Estimates, from a fitted model

# ML-estimated thermal conductivity [W/(m K)]; ML-estimated melting temperature T_m [K]
K3Ga4Hg5Cl25: 0.55, 556
Na0.63Li0.37VO3: 2.22, 881
La2NI3: 1.24, 1265
MnIn: 20.1, 1173
Ca4La3ErO10 [Cm]: 1.41, 2151
PSe2: 2.84, 663
Sc0.26Al0.74N [P6_3mc]: 12.5, 2357
NaGeTeO6: 6.1, 1316
Ta0.47Nb0.53C: 51, 3785
HfIrSb: 7.5, 2255
CrGeS3: 3.58, 1226
LiPb2Cl5: 0.52, 723
ZrWO5: 3.91, 1884
Ba0.6Sr0.4Ti0.18Zr0.82O3: 2.35, 2328
Cu3NbS3.5Se0.5: 2.84, 1382
Mg0.26Zn0.74Se: 4.98, 1598
NaSeF5: 1.02, 467
NdNa3Br6: 0.65, 833
Er2Si1.8Ge0.2O7: 3.27, 2025
Sc0.38Yb1.62Si2O7: 3.91, 2132
AgLaSe2: 0.92, 1535
VPRu2: 6.5, 1835
Cd4SmBi3O10: 1.01, 1295
Sr0.2Ca0.8F2: 4.26, 1532